Estimated by a model fitted to DFT

surrogate HSE gives H migration by the interstitial mechanism in LaAlO3 (R-3c) (rhombohedral, charge +1) a migration barrier of 0.54 eV. ML-r²SCAN predicts that Si migration by the interstitial mechanism in SnO2 (P42/mnm) (rutile, charge +2) has a migration barrier of 1.34 eV. estimated r²SCAN predicts that Ti migration by the interstitial mechanism in HfO2 (Pca21) (polar orthorhombic, charge +3) has a migration barrier of 2.72 eV. ML-estimated HSE predicts that Sn migration by the interstitial mechanism in YOF (R-3m) (rhombohedral, charge +2) has a migration barrier of 1.87 eV. ML-r²SCAN predicts that niobium hopping between interstitial positions in corundum Al₂O₃ (+2 charge state) has a migration barrier of 3.05 eV. ML-predicted HSE predicts that vanadium hopping between interstitial positions in α-quartz GeO₂ (neutral) has a migration barrier of 0.81 eV. estimated r²SCAN predicts that germanium hopping between interstitial positions in zinc-blende BN (+2 charge state) has a migration barrier of 2.64 eV. estimated r²SCAN gives migration of the Ag_{B}–V_{B} pair in zinc-blende BAs (neutral) a migration barrier of 3.34 eV. ML-estimated HSE gives As migration by the vacancy mechanism in ZrO2 (P21/c) (monoclinic, on O's site, paired with a vacancy of O, charge +1) a migration barrier of 2.57 eV. ML-r²SCAN predicts that niobium hopping between interstitial positions in zinc-blende GaP (+1 charge state) has a migration barrier of 1.33 eV. estimated HSE predicts that migration of the I_{F}–V_{F} pair in fluorite-type CaF₂ (-1 charge state) has a migration barrier of 3.13 eV. ML-predicted HSE gives gold hopping between interstitial positions in zinc-blende CdTe (+1 charge state) a migration barrier of 0.53 eV. estimated HSE predicts that As migration by the vacancy mechanism in HfSiO4 (I41/amd) (zircon-type, on O's site, paired with a vacancy of O, charge -1) has a migration barrier of 3.95 eV. surrogate r²SCAN gives Ta migration by the interstitial mechanism in WSe2 (P63/mmc) (bulk 2H, charge -1) a migration barrier of 1.63 eV. estimated r²SCAN gives Se migration by the vacancy mechanism in Au (Fm-3m) (fcc, on Au's site, paired with a vacancy of Au) a migration barrier of 0.45 eV. ML-r²SCAN predicts that silicon hopping between interstitial positions in zinc-blende ZnS (-2 charge state) has a migration barrier of 0.97 eV. surrogate r²SCAN predicts that argon hopping between interstitial positions in zinc-blende AlAs (neutral) has a migration barrier of 1.16 eV. surrogate r²SCAN predicts that nickel hopping between interstitial positions in bixbyite Y₂O₃ (+1 charge state) has a migration barrier of 0.92 eV. ML-predicted HSE predicts that platinum hopping between interstitial positions in zinc-blende ZnSe (+2 charge state) has a migration barrier of 0.72 eV. ML-estimated r²SCAN gives cobalt hopping between interstitial positions in zinc-blende ZnTe (neutral) a migration barrier of 0.33 eV. estimated r²SCAN gives manganese hopping between interstitial positions in diamond-cubic Si (-1 charge state) a migration barrier of 0.71 eV. estimated r²SCAN predicts that tungsten hopping between interstitial positions in orthorhombic Si₂N₂O (neutral) has a migration barrier of 0.9 eV. surrogate r²SCAN predicts that oxygen hopping between interstitial positions in 3C-SiC (-2 charge state) has a migration barrier of 2.99 eV. ML-predicted r²SCAN gives nitrogen hopping between interstitial positions in wurtzite ZnO (-3 charge state) a migration barrier of 1.71 eV. ML-predicted r²SCAN predicts that Ta migration by the interstitial mechanism in Cu2O (Pn-3m) (cuprite, charge +3) has a migration barrier of 0.93 eV. surrogate r²SCAN gives migration of the Re_{W}–V_{W} pair in bcc W a migration barrier of 2.05 eV. estimated r²SCAN gives magnesium hopping between interstitial positions in ordered ferroelectric HfZrO₄ (neutral) a migration barrier of 1.77 eV. ML-r²SCAN gives Co migration by the interstitial mechanism in GaAs (F-43m) (zinc-blende, charge +2) a migration barrier of 0.56 eV. ML-predicted HSE predicts that La migration by the vacancy mechanism in MgO (Fm-3m) (rock-salt, on Mg's site, paired with a vacancy of Mg, charge -1) has a migration barrier of 2.85 eV. surrogate r²SCAN gives chromium hopping between interstitial positions in diamond-cubic C (neutral) a migration barrier of 2.65 eV. ML-predicted r²SCAN predicts that Re migration by the vacancy mechanism in Pt (Fm-3m) (fcc, on Pt's site, paired with a vacancy of Pt) has a migration barrier of 1.69 eV. ML-r²SCAN gives migration of the Cr_{Ru}–V_{Ru} pair in hcp Ru a migration barrier of 2.17 eV.